monoclinic AcLa2Na3Se6 [C2/m] was studied in ML-r2SCAN+rVV10, where its estimated energy gap including spin-orbit interaction equals 2.43 eV.
hexagonal Pt3CuIn3Mg2 [P-62c] was studied in ML-DFT (r2SCAN), where its absorptive part of the interband relative permittivity at 3 eV equals 9.7.
Within ML-DFT (r2SCAN), Sr2TiIrO6 [P21/c] is found to have a density of states at the Fermi level with spin-orbit coupling of 0.324 per eV per atom.
Within ML-r2SCAN, against HSE06's band edges, the point defect H_i in triclinic W2La2O9 [P-1] is found to have a trap depth of the deepest defect level, relative to the nearest band edge of 0.79 eV.
Within ML-DFT (r2SCAN), hexagonal Au6SrSi4 [P-6] is found to have an optical absorption per unit volume of a small spherical particle in water between 700 and 1350 nm of 4.55 μm²/μm³.
monoclinic InLiCl4 [C2/m] was studied in ML-r2SCAN+rVV10, where its magnetization M equals 0.000 μB per atom.
Within ML-r2SCAN+SOC, rhombohedral MgSrPBr [R3m] is found to have a r²SCAN bandgap including SOC of 2.26 eV.
Within ML-r2SCAN+rVV10, tetragonal In2BiSe4 [P4/nnc] is found to have an elastic anisotropy index Aᵁ of 0.59.